ML-r²SCAN predicts that SrPd3Sb [Imma] has an estimated electronic band gap of 0.00 eV.